Rough figures, taken from calculations and perturbed at random

monoclinic HfO2, Mg_Hf-N_O complex | approximate HSE06 (remark: Mg_Hf–N_O(+3) has rearranged away from the named sites) | transition level for +3/+2 relative to the VBM 0.63 eV
hafnon, HfSiO4, F atom occupying an O site next to a Ti_Hf substitution | approximate HSE06 | energy gain upon F_O(+1) + Ti_Hf(0) → F_O–Ti_Hf(+1) 0.23 eV
germanium, nearest-neighbour configuration of a single B atom replacing Ge and one S atom in place of a host Ge atom | approximate HSE06 | binding energy of the neutral pair 0.31 eV
InGaZnO4 (P2/m), single Ga vacancy next to Mg on the Zn sublattice, an ordered alloy | approximate HSE06 (remark: the host may rearrange around Mg_Zn–v_Ga(0); the host may rearrange around v_Ga(0); v_Ga can rearrange into a lower defect) | equilibrium binding energy at mid-gap 0.18 eV
zinc-blende GaP, interstitial Ru atoms in charge state +2 | approximate r2SCAN (remark: At the highest saddle the closed shell isn't the lowest electronic state; If the spin changes on the way, to 2 unpaired electrons, the barrier in r2SCAN in the smaller cell could be as low as 1.57 eV) | rate-limiting migration barrier (in all three dimensions) 1.84 eV
alpha-Al2O3 (R-3c), Si on the Al site next to substitutional Zr on the Al sublattice | approximate HSE06 (remark: some electrons of Si_Al–Zr_Al(-3) may be the host's own; some electrons of Si_Al–Zr_Al(-4) may be the host's own) | thermodynamic -3/-4 level above the valence band 8.03 eV
c-Si, germanium on the silicon site next to interstitial silicon | approximate HSE06 | transition level above valence band (0/-1) 0.83 eV
zinc-blende ZnTe, Cl substituting for Te next to Cl at a Te site | approximate HSE06 (remark: the host may rearrange around Cl_Te–Cl_Te(0)) | ε(+2/0) referenced to the valence band edge 1.02 eV
zinc-blende InP, first-neighbour pair formed by one Se atom in place of a host P atom and the Cd-on-In substitution | approximate HSE06 | binding energy of the pair in charge state 0 0.2 eV
Sc2O3, Zn_int in charge state +2, bixbyite | approximate HSE06 | migration barrier (in all three dimensions) 0.58 eV
wurtzite AlN, lithium substituting for aluminum next to scandium replacing an aluminum atom | approximate HSE06 | binding energy of the pair in charge state -2 0.24 eV
HfZrO4 (Pc), Sr_Hf substitution next to a H_i interstitial, an ordered alloy | approximate HSE06 | energy of the -1/-3 transition above the valence band top 4.29 eV